Estimates, from a fitted model

For each compound: ML-estimated lattice parameter c [nm]; ML-estimated enthalpy of formation ΔH_f [eV atom⁻¹]
potassium sodium tungsten oxide K$_3$NaW$_2$O$_9$ (space group P6$_3$/mmc) is 0.949 -2.29
Hf2O (space group P63/mmc) is 0.665 -1.94
CdDySSb (space group P4/nmm) is 1.450 -1.13
strontium manganese nickel oxide Sr$_4$Mn$_2$NiO$_9$ (space group P321) is 1.073 -2.57
HK$_4$Sb (space group I4$_1$/a) is 1.484 -0.41
PrY2ClO4 (space group P4/mmm) is 1.091 -3.68
cesium beryllium arsenide Cs$_4$BeAs$_2$ (space group R$\bar{3}$m) is 2.605 -0.53
intermetallic Ho$_{11.24}$RuAl$_{1.76}$ (space group P6$_3$/mmc) is 1.071 -0.27